| crystal | symmetry | system | theory | remark | result |
|---|---|---|---|---|---|
| SnP₂S₆ homobilayer | - | - | ML-r2SCAN+rVV10 | this method failed a lab check | separation energy per unit area 0.25 J/m² |
| Tb2Pd2Pb | C2/c | (11-1) surface | ML-DFT (r2SCAN) | - | electron work function 3.6 eV |
| body-centered cubic W(110) deposited on monoclinic MoO₂(101̄) | - | - | ML-r2SCAN+rVV10 | this method failed a lab check | work of separation per unit area 3.4 J/m² |
| HfSTe homobilayer | - | - | ML-r2SCAN+rVV10 | this method failed a lab check | separation energy per unit area 0.29 J/m² |
| MgV₄O₁₀ | Cm, monoclinic | neutral vacant O site (Va_{O}), O-rich | ML-DFT (r2SCAN) | - | E_form 2.7 eV |
| Ba₃Y₂Cu₅BO₁₀ | C2, monoclinic | - | ML-DFT (r2SCAN) | without LO-TO splitting | maximum zone-center phonon frequency (no LO-TO splitting) 1053 cm⁻¹ |
| amorphous B52Si28Ge20 oxide | - | - | ML-DFT (r2SCAN) | a learned potential made the glass | static k value 4.0 |
| amorphous Ca-Ti (29 at.% Ti, balance Ca) | - | - | ML-DFT (r2SCAN) | a learned potential made the glass; the modulus is about 15% above a fully relaxed glass's | elastic modulus 21 GPa |
| Bi2Te2O9 | Pbcn | - | ML-DFT (r2SCAN) | - | me* 0.7 m_e |
| Cr₂WBi₅ | C2/m, monoclinic | - | ML-r2SCAN+rVV10 | - | predicted E_gap 0.0 eV |
| Y₃Ni₄Tc₄ | P6₃/m, hexagonal | - | ML-DFT (r2SCAN) | - | heat of formation -0.2 eV/atom |
| MgS/Al₀.₅₆₂₅In₀.₄₃₇₅As heterojunction on InAs(110) | - | - | ML-HSE06 with spin–orbit coupling | this method failed a lab check | conduction-band offset (second layer minus the first layer) -0.5 eV |